Properties predicted by machine learning for possibly hypothetical materials (not first-principles results)

Calculations on ReZr on amorphous HfO2 with 4.5 O/nm² between them with ML-r²SCAN (remark: a learned potential made the glass; this method failed a lab check) yield an effective metal work function of 3.67 eV.
Calculations on interstitial H in Li2NiS2 (space group Immm) with ML-DD-RSH-CAM (remark: further charges may be stable) yield a charge-state transition level (0/-) referenced to the VBM of 2.50 eV.
Calculations on BaAs₂Se₄ (space group Cc, No. 9) (T = 300 K) with ML-r²SCAN+rVV10 yield a lattice thermal conductivity κ_pure of isotopically pure material of 0.51 W/m-K.
Calculations on N_{O} in lithium calcium germanate (space group I4̄2m, No. 121) with ML-r²SCAN with HSE06 band edges (remark: further charges may be stable) yield a charge-state transition level (+/0) referenced to the VBM of 1.46 eV.
Calculations on Nb₅GaF₈ (niobium gallium fluoride) (space group I4̄, No. 82) with ML-r²SCAN yield an estimated band gap of 0.65 eV.
With ML-r²SCAN, we obtain for the Mg-Ir compound MgIr₂ (space group Pnma, No. 62) an ω_p of 3.28 eV.
With ML-HSE06 + spin-orbit coupling, we obtain for the junction between InGaAs (31.25% In) and In₀.₂₅Al₀.₁₂₅Ga₀.₆₂₅As (substrate: GaSb(001)) (remark: this method failed a lab check) a barrier height for electrons going from In₀.₃₁₂₅Ga₀.₆₈₇₅As to In₀.₂₅Al₀.₁₂₅Ga₀.₆₂₅As of 0.18 eV.
Calculations on BaMg4Zn2 (space group P1) with ML-r²SCAN yield an estimated band gap of 0.00 eV.